Estimates, from a fitted model

Table. ML-estimated band gap [eV].
Yb(HO)3 | 4.41
Tc(SeO₃)₂ | 2.52
Fe₂Se₂O [P4/nmm] | 0.71
Ir₆Ga₃₂P₂₁ | 1.57
In0.11SSn0.89 | 1.13
Y₃InS₆ | 2.25
Cs₂AgICl₂ [Pnma] | 3.72
BeSi0.97Ge0.03P2 | 2.01